Values estimated by a neural network.

With ML-r²SCAN, we obtain for NiSb/BP(001) an interfacial energy per unit area (γ_int) of 1.12 J/m^2.
With ML-r²SCAN, we obtain for the (100) surface plane of Rb₂SrV₄O₁₂ (rubidium strontium vanadium oxide) in P4/nbm an E_vac − E_VBM of 6.71 eV.
Calculations on PtSnS in P213 with ML-r²SCAN yield a r2SCAN-calculated ε_inf of 19.1.
Calculations on the interface between SbW and amorphous HfO₂ with ML-r²SCAN (remark: a learned potential made the glass; this method failed a lab check) yield an effective work function (EWF) of 4.50 eV.